Machine-learning estimates, not calculations

NiMnSb(111) covered by V₃Sn(111) by ML-predicted r²SCAN+rVV10 -> work of separation W_sep 3.9 J m-2
Be(0001)–zircon-structured ScPO₄(100) interface by ML-predicted r²SCAN+rVV10 (remark: this method failed a lab check: a work of adhesion's change between two substrates) -> work of separation W_sep 0.5 J m-2
Hf₂Ge(112) covered by TiSb₂(101) by ML-predicted r²SCAN+rVV10 -> work of separation W_sep 2.5 J m-2
SnO(001) covered by HfSiS(001) by ML-predicted r²SCAN+rVV10 (remark: this method failed a lab check: work of separation) -> work of separation W_sep 0.3 J m-2
Rb₂S(110) covered by Ta₂GaC(0001) by ML-predicted r²SCAN+rVV10 (remark: this method failed a lab check: work of separation) -> work of separation W_sep 1.2 J m-2
TiTc(100) covered by YbSi₂(101̄1) by ML-predicted r²SCAN+rVV10 -> work of separation W_sep 4 J m-2
AlP(110) covered by Hf(101̄1) by ML-predicted r²SCAN+rVV10 (remark: this method failed a lab check: work of separation) -> work of separation W_sep 2.6 J m-2
Ni(001)–rhombohedral perovskite-structured LaAlO₃(101̄4) interface by ML-predicted r²SCAN+rVV10 (remark: this method failed a lab check: a work of adhesion's change between two substrates) -> work of separation W_sep 1.6 J m-2
ScNiBi(100) covered by Na₂S(110) by ML-predicted r²SCAN+rVV10 -> work of separation W_sep 1 J m-2
C2/m TaAs2(20-1) on Cmcm Hf3AlN(010) by ML-predicted r²SCAN+rVV10 -> work of separation W_sep 3.8 J m-2
GdNbO₄(010) covered by BaF₂(111) by ML-predicted r²SCAN+rVV10 -> work of separation W_sep 0.8 J m-2
GeS(001) covered by Cu(100) by ML-predicted r²SCAN+rVV10 (remark: this method failed a lab check: work of separation) -> work of separation W_sep 1.4 J m-2
Pd₂Si(101̄0) covered by Mg(0001) by ML-predicted r²SCAN+rVV10 -> work of separation W_sep 2.5 J m-2
NiS(022̄1) covered by ZrTe₂(0001) by ML-predicted r²SCAN+rVV10 -> work of separation W_sep 0.5 J m-2
tetragonal BaTiO₃(110) covered by Ta(111) by ML-predicted r²SCAN+rVV10 (remark: this method failed a lab check: work of separation) -> work of separation W_sep 2.3 J m-2
PbTe(110) covered by CuInS₂(110) by ML-predicted r²SCAN+rVV10 -> work of separation W_sep 0.5 J m-2
SnO₂(101) covered by Cr(100) by ML-predicted r²SCAN+rVV10 (remark: this method failed a lab check: work of separation) -> work of separation W_sep 4.5 J m-2
LaBr₃(101̄0) covered by YP(100) by ML-predicted r²SCAN+rVV10 (remark: this method failed a lab check: work of separation) -> work of separation W_sep 0.4 J m-2
HfMo₂(100) covered by Sb₂Te(0001) by ML-predicted r²SCAN+rVV10 -> work of separation W_sep 2.9 J m-2
Nb₃B₄(001) covered by Co₂AlSi₂(0001) by ML-predicted r²SCAN+rVV10 -> work of separation W_sep 4.4 J m-2
CaPtO₃(110) covered by rhombohedral GeTe(112̄0) by ML-predicted r²SCAN+rVV10 -> work of separation W_sep 1.7 J m-2
Ag₂ZnSnS₄(001) covered by Ta₂Se(001) by ML-predicted r²SCAN+rVV10 (remark: this method failed a lab check: work of separation) -> work of separation W_sep 0.4 J m-2
DyH₂(111) covered by NbAs₂(101̄) by ML-predicted r²SCAN+rVV10 -> work of separation W_sep 1.7 J m-2
BaTe₂(100) covered by Mo₂C(101) by ML-predicted r²SCAN+rVV10 (remark: this method failed a lab check: work of separation) -> work of separation W_sep 2.1 J m-2